Surrogate-model predictions

estimated r2SCAN+rVV10 run on NbRu(101) [P4/mmm] on a ThIr₅(0001) [P6/mmm] substrate finished: W_sep = 5.8 J/m^2